Surrogate-model predictions

According to surrogate HSE06, a complex of one Al atom in place of a host Hf atom and the Fe-on-Hf substitution at nearest-neighbour separation in polar orthorhombic HfO2 has a binding energy (attraction positive) for Al_Hf(-1) + Fe_Hf(0) → Al_Hf–Fe_Hf(-1) of 0.3 eV.

According to estimated HSE06, cadmium at a silicon site paired with a V_O vacancy in α-quartz SiO2 (remark: shallow levels aren't counted) has a transition level above valence band (+1/0) of 1.74 eV.